Properties predicted by machine learning for materials that may not exist:

[ML-r2SCAN+rVV10 with HSE06 band edges] single-layer SnS2 supported on Bi (01-12) (remark: this method failed a lab check): Schottky barrier Φ_n = 0.22 eV
[ML-r2SCAN+rVV10 with HSE06 band edges] single-layer WSi2N4 supported on Co (10-10) (remark: this method failed a lab check): Schottky barrier Φ_n = 0.54 eV
[ML-r2SCAN+rVV10 with HSE06 band edges] single-layer SnSe supported on TiC (100) (remark: this method failed a lab check): Schottky barrier Φ_n = 1.07 eV
[ML-r2SCAN+rVV10 with HSE06 band edges] single-layer MoSi2N4 supported on Pt3Sn (111) (remark: this method failed a lab check): Schottky barrier Φ_n = 0.95 eV
[ML-r2SCAN+rVV10 with HSE06 band edges] monolayer h-BN on RhTe2 (remark: this method failed a lab check): Schottky barrier Φ_n = 3.83 eV
[ML-r2SCAN+rVV10 with HSE06 band edges] single-layer MoSi2N4 supported on NbC (100) (remark: this method failed a lab check): Schottky barrier Φ_n = 0.05 eV
[ML-r2SCAN+rVV10 with HSE06 band edges] monolayer MoTe2 on ZrSiSe (remark: this method failed a lab check): Schottky barrier Φ_n = 1.16 eV
[ML-r2SCAN+rVV10 with HSE06 band edges] single-layer PbI2 supported on Mo (110) (remark: this method failed a lab check): Schottky barrier Φ_n = 1.05 eV